Surrogate-model predictions

compound; system; functional; result
c-Si; single Cr interstitial directly beside P occupying one Si site; estimated HSE06; binding energy (positive if they attract) (P_Si(+1) + Cr_i(0) + e⁻ → P_Si–Cr_i(0)) 0.16 eV
wurtzite AlN; complex of a Mn atom occupying an Al site and W replacing an Al atom; surrogate HSE06; binding energy (positive if they attract) (between neutral defects) 2.45 eV